Parameter used for TbAlSn — ML-estimated hardness: 2.2 GPa
Cd2BiI7 sample notes — ML-estimated Knoop hardness should be 0.8 GPa.